Estimates for ideal, clean interfaces

ML-r2SCAN+rVV10 run on orthorhombic Nb₃B₄(001) with a tetragonal molybdenum disilicide (101) overlayer finished: work of separation = 4.07 J m⁻²
ML-r2SCAN+rVV10 run on orthorhombic YGe(111) with an α-Al(111) overlayer finished: work of separation = 1.62 J m⁻²
ML-r2SCAN+rVV10 run on tetragonal lead chlorofluoride (001) with an orthorhombic BaPd(010) overlayer (remark: this method failed a lab check: work of separation) finished: work of separation = 0.42 J m⁻²
ML-r2SCAN+rVV10 run on cubic platinum diphosphide (100) with an antiperovskite Ti₃InN(110) overlayer (remark: this method failed a lab check: work of separation) finished: work of separation = 3.9 J m⁻²